# Approximate values from a learned model for known or invented materials (not calculations)

O8 P2 Pd3 (space group P-3m1), Pd vacancy; ML-HSE06 (remark: further charges may be stable); charge-state transition level (0/1-) referenced to the VBM: 0.46 eV
In4As3P (space group P-43m), Mn on In's site; ML-r2SCAN+rVV10 with HSE06 band edges (remark: further charges may be stable); charge-state transition level (0/1-) referenced to the VBM: 0.23 eV